Approximate values: calculated results with some random noise added.

This section concerns Mg in place of Ge or Si at the interface of Si on Si0.75Ge0.25(001) (0.83×10¹⁴ per cm²) (remark: the alloy is an ordered stand-in), whose impurity segregation energy (interface minus bulk Si₀.₇₅Ge₀.₂₅) in approximate r2SCAN meta-GGA is about 0.0 eV.
Within approximate r2SCAN meta-GGA, the impurity segregation energy (interface minus bulk InP) for In₀.₅Al₀.₅As on InP(001) with Cu incorporated interstitially at the interface (1.43 x 10^14 cm^-2) comes to -0.06 eV.
Next is Ge on (110) Si with Tl substitution for either Ge or Si at the interface (1.59 x 10^14 cm^-2), where approximate HSE06 hybrid DFT puts the segregation energy relative to bulk silicon at about -0.32 eV.
The value we adopt for the approximate r2SCAN meta-GGA segregation energy relative to bulk germanium of interfacial Na_i in GaAs/Ge(001) (0.78 x 10^14 cm^-2) is about -0.07 eV.
Density functional theory with approximate HSE06 hybrid DFT puts the impurity segregation energy (interface minus bulk GaAs) for Zn in place of Al or Ga at the interface of Al0.25Ga0.75As on GaAs(001) (1.56×10¹⁴ per cm²) at about -0.05 eV.
With the approximate r2SCAN meta-GGA functional, the segregation energy relative to bulk silicon for substitutional B on Ge or Si sites at the Si₀.₅Ge₀.₅/Si(110) interface (1.19 x 10^14 cm^-2) (remark: the alloy is an ordered stand-in) works out to about -0.22 eV.
With exchange and correlation described by approximate r2SCAN meta-GGA, the segregation energy relative to bulk silicon for Zn in place of Ge or Si at the interface of Ge on Si(110) (0.8×10¹⁴ per cm²) is -0.94 eV.
What does approximate HSE06 hybrid DFT give for the impurity segregation energy (interface minus bulk AlN) of AlN on GaN(0001) with F incorporated interstitially at the interface (2.85 x 10^14 cm^-2)? about 0.4 eV.
At the approximate r2SCAN meta-GGA level, the impurity segregation energy (interface minus bulk AlAs) for interfacial Fe occupying Al or Ga lattice sites in the AlAs/GaAs(001) heterostructure (1.56 x 10^14 cm^-2) is about -0.08 eV.
The table lists the approximate HSE06 hybrid DFT impurity segregation energy (interface minus bulk Al₀.₅Ga₀.₅As) for Cl as an interstitial at the interface of Al0.5Ga0.5As on GaAs(001) (1.56×10¹⁴ per cm²) as about 0.0 eV.
Approximate r2SCAN meta-GGA segregation energy relative to bulk germanium for interfacial Li_i in GaAs/Ge(110) (1.46 x 10^14 cm^-2): 0.0 eV.
With the approximate r2SCAN meta-GGA functional, the impurity segregation energy (interface minus bulk Si₀.₅Ge₀.₅) for substitutional Sb on Ge or Si sites at the Si₀.₅Ge₀.₅/Si(001) interface (1.69 x 10^14 cm^-2) (remark: the alloy is an ordered stand-in) works out to about -0.12 eV.
For substitutional Bi on Ge or Si sites at the Si₀.₅Ge₀.₅/Si(001) interface (0.84 x 10^14 cm^-2) (remark: the alloy is an ordered stand-in), the segregation energy relative to bulk silicon at the approximate r2SCAN meta-GGA level of theory is 0.0 eV.
The approximate r2SCAN meta-GGA value of the impurity segregation energy (interface minus bulk GaAs) for interfacial Mg occupying Al or Ga lattice sites in the Al₀.₅Ga₀.₅As/GaAs(001) heterostructure (1.56 x 10^14 cm^-2) is 0.09 eV.
